{"compound": "TiGeTe", "space_group": "Pnma", "system": "neutral Ge vacancy, Ge-rich", "method": "ML-r²SCAN+rVV10", "energy of formation [eV]": 1.2}